Estimated by a model fitted to DFT

Cl migration by the vacancy mechanism in Y3Al5O12 (space group Ia-3d) (garnet, on O's site, paired with a vacancy of O, charge +3) was studied in estimated DFT-r2SCAN, where its migration barrier equals 1.83 eV.

Cd migration by the vacancy mechanism in ZrO2 (space group P21/c) (monoclinic, on Zr's site, paired with a vacancy of Zr, charge -6) was studied in estimated DFT-HSE06, where its migration barrier equals 2.22 eV.

Pt hopping between interstitial positions in lanthanum aluminum oxide (LaAlO3) (space group R-3c) (rhombohedral, 4+ charge state) was studied in ML-DFT-HSE06, where its migration barrier equals 2.98 eV.

F hopping between interstitial positions in strontium titanium oxide (SrTiO3) (space group I4/mcm) (tetragonal, 1- charge state) was studied in estimated DFT-r2SCAN, where its migration barrier equals 1.01 eV.

Within ML-DFT-r2SCAN, migration of the Sn_Zn–V_Zn pair in zinc selenide (ZnSe) (space group F-43m) (zinc-blende, 2- charge state) is found to have a migration barrier of 1.58 eV.

Within ML-estimated DFT-HSE06, Ge hopping between interstitial positions in BAs (space group F-43m) (zinc-blende, 2- charge state) is found to have a migration barrier of 1.73 eV.

Migration of the F_As–V_As pair in aluminum arsenide (AlAs) (space group F-43m) (zinc-blende, 1+ charge state) was studied in ML-predicted DFT-r2SCAN, where its migration barrier equals 2.46 eV.

Fe migration by the interstitial mechanism in Si2N2O (space group Cmc21) (orthorhombic, charge +1) was studied in ML-DFT-r2SCAN, where its migration barrier equals 0.41 eV.

Si hopping between interstitial positions in aluminum oxide (Al2O3) (space group R-3c) (corundum, 2+ charge state) was studied in surrogate DFT-r2SCAN, where its migration barrier equals 2.45 eV.

As migration by the vacancy mechanism in La2O3 (space group P-3m1) (hexagonal, on La's site, paired with a vacancy of La, charge -1) was studied in estimated DFT-r2SCAN, where its migration barrier equals 2.17 eV.

Within ML-estimated DFT-r2SCAN, Bi hopping between interstitial positions in zinc oxide (ZnO) (space group P63mc) (wurtzite, 1+ charge state) is found to have a migration barrier of 0.84 eV.

Migration of the P_O–V_O pair in gallium oxide (Ga2O3) (space group C2/m) (β-phase, 1+ charge state) was studied in estimated DFT-HSE06, where its migration barrier equals 2.46 eV.

As migration by the interstitial mechanism in ZnTe (space group F-43m) (zinc-blende, charge +1) was studied in ML-DFT-HSE06, where its migration barrier equals 0.51 eV.

Within ML-estimated DFT-r2SCAN, Ga hopping between interstitial positions in GeO2 (space group P42/mnm) (rutile, 1+ charge state) is found to have a migration barrier of 0.51 eV.

Within surrogate DFT-r2SCAN, Ti hopping between interstitial positions in hafnium oxide (HfO2) (space group Pca21) (polar orthorhombic, neutral charge state) is found to have a migration barrier of 2.22 eV.

Migration of the P_O–V_O pair in beryllium oxide (BeO) (space group P63mc) (wurtzite, 1- charge state) was studied in estimated DFT-HSE06, where its migration barrier equals 5.1 eV.

Vanadium hopping between interstitial positions in zinc sulfide (ZnS) (space group F-43m) (zinc-blende, 3+ charge state) was studied in ML-DFT-HSE06, where its migration barrier equals 1.4 eV.

Ag migration by the vacancy mechanism in TiC (space group Fm-3m) (rock-salt, on C's site, paired with a vacancy of C) was studied in surrogate DFT-r2SCAN, where its migration barrier equals 4.79 eV.

Ni hopping between interstitial positions in indium oxide (In2O3) (space group Ia-3) (bixbyite, neutral charge state) was studied in estimated DFT-r2SCAN, where its migration barrier equals 1 eV.

Within estimated DFT-r2SCAN, migration of the N_Si–V_Si pair in SiC (space group P63mc) (4H, 2+ charge state) is found to have a migration barrier of 6.32 eV.

Within ML-estimated DFT-r2SCAN, Sb migration by the interstitial mechanism in TiO2 (space group P42/mnm) (rutile, charge +1) is found to have a migration barrier of 1.14 eV.

Within ML-predicted DFT-HSE06, Cr hopping between interstitial positions in magnesium oxide (MgO) (space group Fm-3m) (rock-salt, neutral charge state) is found to have a migration barrier of 0.42 eV.

Within surrogate DFT-r2SCAN, migration of the C_O–V_O pair in ZrSiO4 (space group I41/amd) (zircon-type, 2+ charge state) is found to have a migration barrier of 2.08 eV.

Within surrogate DFT-r2SCAN, Ag hopping between interstitial positions in ordered Hf0.5Zr0.5O2 (space group Pc) (ordered ferroelectric, neutral charge state) is found to have a migration barrier of 1.18 eV.

Within ML-predicted DFT-r2SCAN, La hopping between interstitial positions in cadmium telluride (CdTe) (space group F-43m) (zinc-blende, 3+ charge state) is found to have a migration barrier of 1.12 eV.

Within estimated DFT-HSE06, Sn migration by the vacancy mechanism in Ge (space group Fd-3m) (diamond-cubic, on Ge's site, paired with a vacancy of Ge, charge +1) is found to have a migration barrier of 1.26 eV.

F hopping between interstitial positions in SiO2 (space group P3221) (α-quartz, 1+ charge state) was studied in ML-estimated DFT-HSE06, where its migration barrier equals 1.59 eV.

B hopping between interstitial positions in C (space group Fd-3m) (diamond-cubic, 2- charge state) was studied in ML-predicted DFT-HSE06, where its migration barrier equals 2.77 eV.

P hopping between interstitial positions in aluminum nitride (AlN) (space group P63mc) (wurtzite, 1+ charge state) was studied in estimated DFT-HSE06, where its migration barrier equals 1.21 eV.

Within ML-predicted DFT-r2SCAN, Cu hopping between interstitial positions in tungsten sulfide (WS2) (space group P63/mmc) (bulk 2H, neutral charge state) is found to have a migration barrier of 0.61 eV.

Pt migration by the interstitial mechanism in InGaZnO4 (space group P2/m) (ordered crystalline, charge 0) was studied in ML-predicted DFT-r2SCAN, where its migration barrier equals 1.25 eV.

Within estimated DFT-HSE06, Zr migration by the interstitial mechanism in SnO (space group P4/nmm) (tetragonal, charge +2) is found to have a migration barrier of 1.25 eV.